Machine-learning estimates, not calculations

crystal, method, remark, work of separation [J/m²]
Bi2Ru2O7(100) grown on NiSi(001), ML-r²SCAN+rVV10, -, 3
Fm-3m ScSe(100) on P42/mnm RuO2(110), ML-r²SCAN+rVV10, -, 3.58
PrHg(110) grown on CaGeN2(110), ML-r²SCAN+rVV10, this method failed a lab check: work of separation, 1.94
Ta(110) grown on FeP2(010), ML-r²SCAN+rVV10, this method failed a lab check: work of separation, 4.21
Cr3C(010) grown on trigonal La2O3(0001), ML-r²SCAN+rVV10, this method failed a lab check: work of separation, 2.48
NiB(010) grown on VNi3(112), ML-r²SCAN+rVV10, -, 4.02
Y2BiO2(103) grown on Tm(0001), ML-r²SCAN+rVV10, -, 2.2
CaS(100) grown on CaI2(0001), ML-r²SCAN+rVV10, -, 0.22
Mg2Ge(110) grown on DyNiSb(110), ML-r²SCAN+rVV10, -, 1.84
PdTe(0001) grown on Ti5Si3(10-10), ML-r²SCAN+rVV10, -, 3.93
FeNi3(110) grown on RhTe(10-10), ML-r²SCAN+rVV10, -, 2.4
PdGa(111) grown on cubic ZnS(111)B, ML-r²SCAN+rVV10, this method failed a lab check: work of separation, 1.56